According to ML-r²SCAN+rVV10, PrKS₂ (space group No. 166) (remark: without LO-TO splitting) has a top optical phonon of 258 cm-1. At the ML-r²SCAN level, Pb₂Pd₂NpLaO₁₂ (space group No. 8) (remark: without LO-TO splitting) shows a top optical phonon of 680 cm-1. At the ML-r²SCAN+rVV10 level, VCr₃GaSe₈ (space group No. 71) (remark: without LO-TO splitting) shows a top optical phonon of 302 cm-1. According to ML-r²SCAN, copper metavanadate (space group No. 12) (remark: without LO-TO splitting) has a top optical phonon of 934 cm-1. At the ML-r²SCAN level, RhTiGe (space group No. 8) (remark: without LO-TO splitting) shows a top optical phonon of 286 cm-1. According to ML-HSE06, K₃As₄OBr₂Cl₄F₇ (space group No. 1) (remark: without LO-TO splitting) has a top optical phonon of 803 cm-1. According to ML-r²SCAN, gallium phosphate (space group No. 82) (remark: without LO-TO splitting) has a top optical phonon of 1140 cm-1. According to ML-r²SCAN+rVV10, In₂Cd₂Se₅ (space group No. 43) (remark: without LO-TO splitting) has a top optical phonon of 228 cm-1. According to ML-r²SCAN, CaAsP (space group C2) (remark: without LO-TO splitting) has a top optical phonon of 396 cm-1. According to ML-r²SCAN, Na2Ga2GeS6 (space group Fdd2) (remark: without LO-TO splitting) has a top optical phonon of 409 cm-1. At the ML-r²SCAN+U level, Cs₂Fe₂GeMo₆O₂₄ (space group No. 2) (remark: without LO-TO splitting) shows a top optical phonon of 1008 cm-1. At the ML-r²SCAN level, lithium perrhenate (space group No. 109) (remark: without LO-TO splitting) shows a top optical phonon of 998 cm-1. At the ML-r²SCAN+rVV10 level, BaCuInS3 (space group Cmcm) (remark: without LO-TO splitting) shows a top optical phonon of 299 cm-1. At the ML-r²SCANh level, SnNbSbO6 (space group Cc) (remark: without LO-TO splitting) shows a top optical phonon of 869 cm-1. According to ML-r²SCAN+rVV10, SrMnP (space group P4/nmm) (remark: without LO-TO splitting) has a top optical phonon of 292 cm-1. According to ML-r²SCAN+U, Sr2CoTeO6 (space group Fm-3m) (remark: without LO-TO splitting) has a top optical phonon of 761 cm-1. According to ML-r²SCAN+rVV10, Pd₅Se₄ (space group No. 14) (remark: without LO-TO splitting) has a top optical phonon of 237 cm-1. At the ML-r²SCAN level, C₈H₆Br₂CuN₂ (space group No. 12) (remark: without LO-TO splitting) shows a top optical phonon of 3321 cm-1. According to ML-r²SCAN+U, Na₂VO₈P₂ (space group No. 14) (remark: without LO-TO splitting) has a top optical phonon of 1236 cm-1. According to ML-r²SCAN, ScAg (space group Pm-3m) (remark: without LO-TO splitting) has a top optical phonon of 174 cm-1. At the ML-PBE0 level, TaCa₂Na₃O₆ (space group No. 12) (remark: without LO-TO splitting) shows a top optical phonon of 668 cm-1. According to ML-r²SCAN+U, Ba2Sr4LaMn5O18 (space group Fm-3m) (remark: without LO-TO splitting) has a top optical phonon of 714 cm-1. According to ML-PBEsol+U, RuCdCrO₆ (space group No. 102) (remark: without LO-TO splitting) has a top optical phonon of 747 cm-1. According to ML-r²SCAN, SnIn₃Zn₃Al₃O₁₄ (space group No. 1) (remark: without LO-TO splitting) has a top optical phonon of 754 cm-1.